Estimated by a model fitted to DFT

Formula; Theory; Remark; Work of separation [J/m²]
film of PdCoO₂(011̄2) on Ni₂Si(001); surrogate r2SCAN+rVV10; -; 2.39
film of BaSiF₆(112̄0) on RbTbSe₂(101̄4); surrogate r2SCAN+rVV10; -; 0.37
film of OsSi(100) on trigonal SiO₂(011̄1); surrogate r2SCAN+rVV10; -; 1.96
film of SmRh(111) on Ni₂Si(101); surrogate r2SCAN+rVV10; -; 3.51
Fm-3m Th(110) on Imma BaAg2(011); surrogate r2SCAN+rVV10; -; 1.34
Im-3m Li(100) on Pnnm CaBr2(100); surrogate r2SCAN+rVV10; this method failed a lab check: work of separation; 0.37
film of Nb₅Si₃(110) on CrB(010); surrogate r2SCAN+rVV10; -; 4.42
ζ-Fe2N-type V₂C(110) with a CuPd(110) overlayer; surrogate r2SCAN+rVV10; this method has passed no lab check, and failed one on pairs that react; 3.93
film of Pd(111) on LaSn₃(111); surrogate r2SCAN+rVV10; -; 3.23
film of MoP₂(010) on Zr₂Ni(101); surrogate r2SCAN+rVV10; -; 3.64
Na(110) on Ta-ended Ta2N(0001) (ε-Fe2N structure); surrogate r2SCAN+rVV10; this method has passed no lab check, and failed one on pairs that react; 1.61
film of Cu(111) on Ag₂BaSnS₄(010); surrogate r2SCAN+rVV10; this method failed a lab check: work of separation; 1.32
film of Nd(0001) on CrO₂(100); surrogate r2SCAN+rVV10; -; 3.67
film of Zr₅Al₃C(101̄0) on Sr₃SiO(100); surrogate r2SCAN+rVV10; this method failed a lab check: work of separation; 1.21
Si₃N₄(101̄0) (α-silicon nitride type) with a Ce(001) overlayer; surrogate r2SCAN+rVV10; this method failed its lab check; 3.2
film of LiGa(111) on TiTe₂(0001); surrogate r2SCAN+rVV10; -; 0.65